Values estimated by a neural network for known or invented materials (not simulated directly):

Task: estimate the ML-r2SCAN with HSE06's shift result for amorphous In11As6Se53Te30 (remark: a learned potential made the glass; this method failed a lab check).
Answer: predicted Tauc bandgap Eg 0.88 eV

Task: estimate the ML-r2SCAN with HSE06's shift result for amorphous Ti40Al32Cr22Ge6 oxide (remark: a learned potential made the glass; this method failed a lab check).
Answer: predicted Tauc bandgap Eg 3.88 eV

Task: estimate the ML-r2SCAN with HSE06's shift result for amorphous Ta0.63Mg0.37O0.835N0.74 (remark: a learned potential made the glass; this method failed a lab check).
Answer: predicted Tauc bandgap Eg 3.39 eV

Q: What does ML-r2SCAN with HSE06's shift give for amorphous (Y2O3)0.415(ZrO2)0.462(Sc2O3)0.123 (remark: a learned potential made the glass; this method failed a lab check)?
A: The predicted Tauc bandgap Eg is 5.30 eV.

Task: estimate the ML-r2SCAN with HSE06's shift result for amorphous Si8Ge5Se87 (remark: a learned potential made the glass; this method failed a lab check).
Answer: predicted Tauc bandgap Eg 1.60 eV

Task: estimate the ML-r2SCAN with HSE06's shift result for amorphous Bi95Ge5 oxide (remark: a learned potential made the glass; this method failed a lab check).
Answer: predicted Tauc bandgap Eg 3.02 eV

Q: What does ML-r2SCAN with HSE06's shift give for amorphous (TiO2)0.586(SiO2)0.309(Y2O3)0.105 (remark: a learned potential made the glass; this method failed a lab check)?
A: The predicted Tauc bandgap Eg is 4.33 eV.

Task: estimate the ML-r2SCAN with HSE06's shift result for amorphous BaO (remark: a learned potential made the glass; this method failed a lab check).
Answer: predicted Tauc bandgap Eg 3.40 eV

Task: estimate the ML-r2SCAN with HSE06's shift result for amorphous (K2O)0.527(ZrO2)0.473 (remark: a learned potential made the glass; this method failed a lab check).
Answer: predicted Tauc bandgap Eg 4.31 eV

Q: What does ML-r2SCAN with HSE06's shift give for amorphous Ge54Ir29Mg17 oxide (remark: a learned potential made the glass; this method failed a lab check)?
A: The predicted Tauc bandgap Eg is 4.03 eV.

Q: What does ML-r2SCAN with HSE06's shift give for amorphous Si0.67Al0.33O1.055N0.52 (remark: a learned potential made the glass; this method failed a lab check)?
A: The predicted Tauc bandgap Eg is 5.49 eV.

Q: What does ML-r2SCAN with HSE06's shift give for amorphous Si54Al24Y22 oxynitride with 55% N (remark: a learned potential made the glass; this method failed a lab check)?
A: The predicted Tauc bandgap Eg is 4.53 eV.

Q: What does ML-r2SCAN with HSE06's shift give for amorphous Ti66Ta23Zr11 oxide (remark: a learned potential made the glass; this method failed a lab check)?
A: The predicted Tauc bandgap Eg is 4.14 eV.

Q: What does ML-r2SCAN with HSE06's shift give for amorphous Ge13Sb87 (remark: a learned potential made the glass; this method failed a lab check)?
A: The predicted Tauc bandgap Eg is 0.34 eV.

Task: estimate the ML-r2SCAN with HSE06's shift result for amorphous B0.39Y0.3Al0.21Si0.1O1.437N0.076 (remark: a learned potential made the glass; this method failed a lab check).
Answer: predicted Tauc bandgap Eg 5.88 eV

Q: What does ML-r2SCAN with HSE06's shift give for amorphous (Y2O3)0.67(La2O3)0.18(B2O3)0.15 (remark: a learned potential made the glass; this method failed a lab check)?
A: The predicted Tauc bandgap Eg is 5.40 eV.

Q: What does ML-r2SCAN with HSE06's shift give for amorphous Si0.54B0.3Sr0.16O1.426N0.176 (remark: a learned potential made the glass; this method failed a lab check)?
A: The predicted Tauc bandgap Eg is 6.02 eV.

Q: What does ML-r2SCAN with HSE06's shift give for amorphous (ZnO)0.56(TiO2)0.44 (remark: a learned potential made the glass; this method failed a lab check)?
A: The predicted Tauc bandgap Eg is 4.03 eV.

Task: estimate the ML-r2SCAN with HSE06's shift result for amorphous Sb13Zn10S53Te24 (remark: a learned potential made the glass; this method failed a lab check).
Answer: predicted Tauc bandgap Eg 1.01 eV

Task: estimate the ML-r2SCAN with HSE06's shift result for amorphous La41Sr34W18Si7 oxynitride with 7% N (remark: a learned potential made the glass; this method failed a lab check).
Answer: predicted Tauc bandgap Eg 4.06 eV

Task: estimate the ML-r2SCAN with HSE06's shift result for amorphous As33Se32S35 (at.%) (remark: a learned potential made the glass; this method failed a lab check).
Answer: predicted Tauc bandgap Eg 1.80 eV

Task: estimate the ML-r2SCAN with HSE06's shift result for amorphous Si0.66Sr0.15Al0.11B0.08O0.509N0.831 (remark: a learned potential made the glass; this method failed a lab check).
Answer: predicted Tauc bandgap Eg 4.74 eV

Task: estimate the ML-r2SCAN with HSE06's shift result for amorphous (GeO2)0.52(TiO2)0.34(SiO2)0.14 (remark: a learned potential made the glass; this method failed a lab check).
Answer: predicted Tauc bandgap Eg 4.72 eV

Q: What does ML-r2SCAN with HSE06's shift give for amorphous As51Ge18Te31 (remark: a learned potential made the glass; this method failed a lab check)?
A: The predicted Tauc bandgap Eg is 0.66 eV.